Estimated by a model fitted to DFT

Compound; Functional; Remark; Work of separation [J/m²]
HgCdTe2(001) [zincblende (100)]/cubic GeTe(100) junction; ML-predicted r2SCAN+rVV10; -; 0.29
Ca(111) on BaWO4(001); ML-predicted r2SCAN+rVV10; this method failed a lab check: a work of adhesion's change between two substrates; 0.92
TaB2(10-11)/PtGe2(010) junction; ML-predicted r2SCAN+rVV10; -; 1.97
P4/mmm Ba2Nb5O9(001) on Pm-3m ScPt3(110); ML-predicted r2SCAN+rVV10; -; 2.04
FeRh(110)/SiB3(010) junction; ML-predicted r2SCAN+rVV10; this method failed a lab check: work of separation; 3.34
YB2(11-20)/AlInP2(100) [zincblende (110)] junction; ML-predicted r2SCAN+rVV10; this method failed a lab check: work of separation; 2.5
HoTl(111)/Na2S(111) junction; ML-predicted r2SCAN+rVV10; this method failed a lab check: work of separation; 0.7
Y2BiO2(001)/Zr3Te(110) junction; ML-predicted r2SCAN+rVV10; -; 3.25
HfW2(111)/rhombohedral Al2O3(0001) junction; ML-predicted r2SCAN+rVV10; this method failed a lab check: work of separation; 2.57
Mo2C(101)/ZrTe2(0001) junction; ML-predicted r2SCAN+rVV10; -; 1.71
Mo2N(001)/WB(001) junction; ML-predicted r2SCAN+rVV10; -; 4.45
P-3m1 Ag2F(10-10) on C2/c BiO2(111); ML-predicted r2SCAN+rVV10; this method failed a lab check: work of separation; 1.18